# Values estimated by a neural network for real and hypothetical materials

When crystalline MoTaC$_2$/Al$_2$O$_3$ is calculated with ML-r2SCAN (remark: a learned potential made the glass), the unrelaxed work of adhesion is 1.16 J/m^2.
When Sc$_3$W/SiO$_2$ is calculated with ML-r2SCAN (remark: a learned potential made the glass), the unrelaxed work of adhesion is 3.61 J/m^2.